Compound & Space group & Theory & Remark & Highest optical phonon frequency at Γ [cm⁻¹] \\
\hline
Mo$_3$Ir$_6$O$_4$ & P$\bar{3}$1m & ML-r2SCAN meta-GGA & without LO-TO splitting & 550 \\
TiF$_4$ & Fdd2 & ML-r2SCAN meta-GGA & without LO-TO splitting & 763 \\
C$_5$H$_5$BF$_4$KNO & Pbcm & ML-r2SCAN meta-GGA & without LO-TO splitting & 3409 \\
La3AgSnS7 & P63 & ML-r2SCAN meta-GGA & without LO-TO splitting & 383 \\
CaMn$_2$Sb$_2$ & P$\bar{3}$m1 & ML-r2SCAN+rVV10 & without LO-TO splitting & 214 \\
Gd$_8$Pa$_7$TaO$_{32}$ & Cc & ML-r2SCAN meta-GGA & without LO-TO splitting & 720 \\
Nd5As2O10Cl & C2/m & ML-r2SCAN meta-GGA & without LO-TO splitting & 759 \\
Ca$_2$TiGeO$_6$ & Cmce & ML-r2SCAN meta-GGA & without LO-TO splitting & 837 \\
PbTi2O6 & Pm-3n & ML-B3LYP & without LO-TO splitting & 779 \\
Rb$_2$MgSnTeSeS$_2$ & P1 & ML-r2SCANh & without LO-TO splitting & 377 \\
BaYAgSe$_3$ & P2$_1$/m & ML-r2SCAN+rVV10 & without LO-TO splitting & 198 \\
Nd$_3$SbO$_3$ & C2/m & ML-r2SCAN meta-GGA & without LO-TO splitting & 503 \\